Estimates, from a fitted model

# ML-estimated static dielectric constant; ML-estimated volume per atom V₀ [Å^3]; ML-estimated bulk modulus [GPa]
RbTa0.5Nb0.5O3 (Pbcm) 126, 15.69, 80
Dy0.96Ho0.04TaO4 17.1, 12.36, 173
Bi3Zn2NaO7 23.7, 15.26, 59
PbZr2SrO6 67, 14.06, 145
Sr2PrVO6 18.4, 15.14, 97
AlLaCaO4 20.0, 12.39, 147
Co4Sc6O13 (I-43m) 12.8, 11.60, 182
WHoBrO4 10.4, 17.47, 70